# Output of a DFT surrogate for real and hypothetical materials

When an orthorhombic Rh<sub>3</sub>B(001) slab [Pnma, #62] is calculated with ML-r²SCAN, the surface energy is 2.29 J/m². When a monoclinic C<sub>4</sub>H<sub>7</sub>LiO<sub>2</sub>(100) slab [P2<sub>1</sub>/c, #14] is calculated with ML-r²SCAN+rVV10, the surface energy is 0.12 J/m². We ran ML-r²SCAN on a tetragonal TiIrPd<sub>2</sub>(111) slab [P4/mmm, #123] and found that its surface energy is 2.06 J/m². We ran ML-r²SCAN on a hexagonal YGaCu<sub>4</sub>(10-12) slab [P6<sub>3</sub>mc, #186] and found that its surface energy is 1.54 J/m². We ran ML-r²SCAN on a monoclinic Zr<sub>2</sub>Pd<sub>11</sub>Au<sub>11</sub>(20-1) slab [C2, #5] and found that its surface energy is 1.27 J/m². We ran ML-DFT-LDA on the (100) surface of TiNb7 [I4/mmm] and found that its surface energy is 2.39 J/m². When a tetragonal Nd<sub>5</sub>AgSe<sub>8</sub>(110) slab [I-4, #82] is calculated with ML-r²SCAN+rVV10, the surface energy is 0.82 J/m². When a cubic MnZr<sub>3</sub>(111) slab [Pm-3m, #221] is calculated with ML-r²SCAN, the surface energy is 1.64 J/m². When a monoclinic Y<sub>5</sub>Te<sub>2</sub>(111) slab [C2/c, #15] is calculated with ML-r²SCAN, the surface energy is 0.86 J/m². We ran ML-r²SCAN on the (0001) surface of Li8Nb3TaN8 [P-3m1] and found that its surface energy is 0.28 J/m². When the (150) surface of ScCaAl4 [Cmcm] is calculated with ML-r²SCAN, the surface energy is 1.08 J/m². When the (112) surface of Sr2Au4Ga3Sb [P-4m2] is calculated with ML-r²SCAN, the surface energy is 0.67 J/m².